These calculated values have been blurred a little, so none is exact.

In approximate HSE06 + SOC, the change in electron Schottky barrier height associated with B for Si in plane 5 (site 2, with 4 Si as neighbours) at a contact of amorphous Ti0.50Si0.50 on Si, sample 5 is about 0.90 eV.
For Cu dissolved in Ru at 700 K, approximate r2SCAN gives the strongest segregation energy as about -0.50 eV.
The short answer is that the approximate HSE06 binding energy of the complex (neutral defects, energy cost of separating the pair) for the aluminum-aluminum pair (Al<sub>Si</sub>–Al<sub>Si</sub>) in Si<sub>2</sub>N<sub>2</sub>O (#36) is 0.3 eV.
The interfacial segregation energy relative to bulk GaAs obtained with approximate r2SCAN for Ge replacing Ga or In at the interface of In<sub>0.5</sub>Ga<sub>0.5</sub>P grown on GaAs(001) (0.78×10¹⁴ per cm²) is about 0.0 eV.
[approximate r²SCAN (VASP, relaxed, force limit: 0.01)] The energy change on segregation from the bulk for Se for Si in plane 1 (site 3, with 4 Ti and 2 Si as neighbours) at a contact of amorphous Ti0.50Si0.50 on Si, sample 14 is -1.64 eV.
We report the approximate HSE06 transition level (+6/+5) above E<sub>v</sub> for the nitrogen-copper pair (N<sub>O</sub>–Cu<sub>i</sub>) in monoclinic HfO<sub>2</sub> (remark: the host may rearrange around N_O–Cu_i(+6); N_O–Cu_i(+6) may not be converged; N_O–Cu_i(+5) may not be converged) as about 0.64 eV.
[approximate r²SCAN+rVV10] The work of separation per unit area for P-3m1 HfS<sub>2</sub> (0001) grown on P6<sub>3</sub>mc ZnS (10-10) [4H polytype] is about 0.53 J m-2.
Entry for the fluorine-hafnium pair (F<sub>O</sub>–Hf<sub>Y</sub>) in cubic Y<sub>2</sub>O<sub>3</sub>: approximate r2SCAN binding energy of the complex (F<sub>O</sub>′ + Hf<sub>Y</sub><sup>•</sup> -> (F<sub>O</sub>-Hf<sub>Y</sub>)<sup>×</sup>, energy cost of separating the pair) = 0.51 eV.
Density functional theory with approximate r²SCAN+rVV10 with HSE06 band edges puts the E<sub>c</sub>(MoSi<sub>2</sub>N<sub>4</sub>) - E<sub>c</sub>(BiTeI) for a bilayer with MoSi<sub>2</sub>N<sub>4</sub> on top of BiTeI at 1.49 eV.
In this work, the E<sub>v</sub>(Mo<sub>0.25</sub>W<sub>0.75</sub>Se<sub>2</sub>) - E<sub>v</sub>(WTeSe) for a bilayer with WTeSe on top of Mo<sub>0.25</sub>W<sub>0.75</sub>Se<sub>2</sub> (remark: this method failed a lab check: barrier for holes) at the approximate r²SCAN+rVV10 with HSE06 band edges level is -0.03 eV.
The approximate HSE06 result for the acceptor level (0/−1) above E<sub>v</sub> of the indium-zinc pair (In<sub>Ga</sub>–Zn<sub>Ga</sub>) in β-Ga<sub>2</sub>O<sub>3</sub> is about 1.18 eV.
